Rough figures, taken from calculations and perturbed at random

Calculations on a complex of B replacing an Al atom and a B_Al substitution in wurtzite AlN with approximate HSE06 yield a reaction energy gain for B_Al(0) + B_Al(+1) → B_Al–B_Al(+1) of 0.91 eV.
Calculations on an extra Li atom between lattice sites adjacent to the Al-on-Hf substitution in monoclinic HfO2 with approximate HSE06 (remark: the host may rearrange around Al_Hf(+1)) yield a binding energy at E_F = the host's own trapped hole's level of 0.46 eV.
Calculations on a complex of Al on the Zr site and F at an O site in HfZrO4 (Pc) (an ordered alloy) with approximate HSE06 yield a binding energy (Fermi level at the conduction band's bottom) of -0.24 eV.
With approximate HSE06, we obtain for the Cl_O-Ga_Al complex in α-Al2O3 (remark: some electrons of Ga_Al(-2) may be the host's own) a binding energy of the pair in charge state -1 of 1.9 eV.
With approximate HSE06, we obtain for a single N atom replacing C and a single N interstitial side by side in 4H-SiC (remark: N_i can rearrange into a lower defect) a pair binding energy at total charge +1 of 0.15 eV.
Calculations on a complex of the P-on-N substitution and As occupying one N site at nearest-neighbour separation in wurtzite GaN (P63mc) with approximate HSE06 yield a neutral-state association energy of 0.23 eV.
Calculations on S substituting for O beside Ga substituting for Si in α-quartz SiO2 with approximate HSE06 yield an equilibrium binding energy at mid-gap of 0.66 eV.